Estimates from a network trained on simulations for real and hypothetical materials.

Formula	Symmetry	Functional	Minimum direct energy gap less the fundamental gap with the dielectric-dependent hybrid DD-r²SCANH [eV]
Ca8Be3Zn4HgSe16	I-42m	ML-DD-r2SCANH with spin-orbit coupling	0.001
double perovskite Sr2CaUO6	-	ML-DD-r2SCANH with spin-orbit coupling	0.041
Cs4PbSr3As4O12	R3	ML-DD-r2SCANH with spin-orbit coupling	0.034
CsSbF6	R-3	ML-DD-r2SCANH with spin-orbit coupling	0.019